Properties predicted by machine learning (not simulated directly):

Calculations on W3Zr on amorphous ZrO2 with ML-r²SCAN (remark: a learned potential made the glass; this method failed a lab check) yield an effective work function of 3.83 eV. With ML-r²SCAN, we obtain for the a-HfO2/crystalline Hf3ZrN4 interface (remark: a learned potential made the glass; this method failed a lab check) an effective work function of 3.42 eV. Calculations on the a-Al2O3/ScTa interface with ML-r²SCAN (remark: a learned potential made the glass; this method failed a lab check) yield an effective work function of 3.46 eV. Calculations on the a-HfO2/Ir3V interface with ML-r²SCAN (remark: a learned potential made the glass; this method failed a lab check) yield an effective work function of 4.52 eV. Calculations on the a-Al2O3/Hf3In interface with ML-r²SCAN (remark: a learned potential made the glass; this method failed a lab check) yield an effective work function of 3.74 eV. With ML-r²SCAN, we obtain for the a-Al2O3/NbSn interface, with 4.5 interfacial O atoms per nm² (remark: a learned potential made the glass; this method failed a lab check) an effective work function of 4.71 eV. With ML-r²SCAN, we obtain for the a-ZrO2/Co3Os interface (remark: a learned potential made the glass; this method failed a lab check) an effective work function of 4.43 eV. Calculations on the a-HfO2/largely disordered Sr3Ir interface with ML-r²SCAN (remark: a learned potential made the glass; this method failed a lab check) yield an effective work function of 3.27 eV. With ML-r²SCAN, we obtain for the a-SiO2/Ta3Si interface (remark: a learned potential made the glass; this method failed a lab check) an effective work function of 4.14 eV. With ML-r²SCAN, we obtain for the a-Al2O3/Tl3Pt interface (remark: a learned potential made the glass; this method failed a lab check) an effective work function of 3.81 eV. With ML-r²SCAN, we obtain for the a-SiO2/InRu interface (remark: a learned potential made the glass; this method failed a lab check) an effective work function of 4.01 eV. Calculations on the a-Al2O3/Pt3Ta interface with ML-r²SCAN (remark: a learned potential made the glass; this method failed a lab check) yield an effective work function of 4.83 eV. With ML-r²SCAN, we obtain for the a-HfO2/crystalline Ir3Sc interface (remark: a learned potential made the glass; this method failed a lab check) an effective work function of 4.34 eV. Calculations on TiSi3 on amorphous HfO2 with 4.5 O/nm² between them with ML-r²SCAN (remark: a learned potential made the glass; this method failed a lab check) yield an effective work function of 3.90 eV. With ML-r²SCAN, we obtain for crystalline ZrAlN2 on amorphous HfO2 (remark: a learned potential made the glass; this method failed a lab check) an effective work function of 3.41 eV. With ML-r²SCAN, we obtain for the a-ZrO2/crystalline Lu interface (remark: a learned potential made the glass; this method failed a lab check) an effective work function of 3.53 eV. Calculations on the a-Al2O3/largely disordered TcY interface with ML-r²SCAN (remark: a learned potential made the glass; this method failed a lab check) yield an effective work function of 3.29 eV. Calculations on the a-HfO2/crystalline VWN2 interface with ML-r²SCAN (remark: a learned potential made the glass; this method failed a lab check) yield an effective work function of 3.91 eV. With ML-r²SCAN, we obtain for Mg on amorphous Al2O3 (remark: a learned potential made the glass; this method failed a lab check) an effective work function of 3.38 eV. Calculations on the a-Al2O3/largely disordered Tc3Al interface, with 7 interfacial O atoms per nm² with ML-r²SCAN (remark: a learned potential made the glass; this method failed a lab check) yield an effective work function of 5.05 eV. With ML-r²SCAN, we obtain for the a-HfO2/Zr3W interface (remark: a learned potential made the glass; this method failed a lab check) an effective work function of 3.51 eV. Calculations on Sb3Ti on amorphous HfO2 with ML-r²SCAN (remark: a learned potential made the glass; this method failed a lab check) yield an effective work function of 4.30 eV. Calculations on the a-Al2O3/AuSi3 interface with ML-r²SCAN (remark: a learned potential made the glass; this method failed a lab check) yield an effective work function of 4.11 eV. With ML-r²SCAN, we obtain for the a-SiO2/crystalline HfWC2 interface (remark: a learned potential made the glass; this method failed a lab check) an effective work function of 3.88 eV.